NpP4S10Cl5 (space group P-1) by ML-r2SCAN+rVV10 => energy separation ΔE to the next valence band 0.019 eV
Na2Ca3PbSe6 (space group C2/m) by ML-r2SCAN+rVV10 => energy separation ΔE to the next valence band 0.009 eV
Sr2CaH6 (space group P-3m1) by ML-r2SCAN => energy separation ΔE to the next valence band 1.276 eV
C3H6ClSe3 (space group P21/c) by ML-r2SCAN+rVV10 => energy separation ΔE to the next valence band 0.001 eV
C6H8N4Cl6Se2 (space group C2/c) by ML-r2SCAN+rVV10 => energy separation ΔE to the next valence band 0.001 eV
Cs4Na2C3O9 (space group Pm) by ML-r2SCAN => energy separation ΔE to the next valence band 0.004 eV
C18H26Ru4O10S2 (space group P3m1) by ML-r2SCAN+rVV10 => energy separation ΔE to the next valence band 0.003 eV
Cs2Co3O4 (space group Ibam) by ML-r2SCAN => energy separation ΔE to the next valence band 0.013 eV
tarbuttite (zinc hydroxide phosphate) by ML-r2SCAN => energy separation ΔE to the next valence band 0.081 eV
B7H5BrO4 (space group P-1) by ML-r2SCAN+rVV10 => energy separation ΔE to the next valence band 0.094 eV
ordered FrCsNaAl0.5Ga0.5F6 (space group R-3m) by ML-r2SCAN => energy separation ΔE to the next valence band 0.000 eV
Li4AlRh3O8 (space group R-3m) by ML-r2SCAN => energy separation ΔE to the next valence band 0.071 eV